Co3O4 (100) [Fd-3m] with a MgTe (11-20) [P6_3mc] overlayer
functional: ML-r2SCAN+rVV10 with HSE06 band edges
barrier height for holes going from MgTe to Co3O4: 1.01 eV